These calculated values have been blurred a little, so none is exact

{"compound": "monoclinic ZrO2", "space_group": "P21/c", "system": "Mg substituting for Zr next to Sr at a Zr site", "method": "approximate HSE06", "remark": "the host may rearrange around Mg_Zr–Sr_Zr(0); the host may rearrange around Sr_Zr(0)", "binding energy associated with Mg_Zr(0) + Sr_Zr(0) → Mg_Zr–Sr_Zr(0) [eV]": 1.13}
{"compound": "monoclinic HfO2", "space_group": "P21/c", "system": "Sr_Hf-Y_Hf pair", "method": "approximate HSE06", "remark": "the host may rearrange around Sr_Hf–Y_Hf(0); the host may rearrange around Sr_Hf(+1)", "stabilization energy of the pair in Sr_Hf(+1) + Y_Hf(-1) → Sr_Hf–Y_Hf(0) [eV]": -0.03}
{"compound": "hexagonal GaN", "system": "Li at a site normally held by Ga in the first coordination shell of a single N vacancy", "method": "approximate HSE06", "binding energy (positive if they attract) (Fermi level at the valence band's top) [eV]": 2}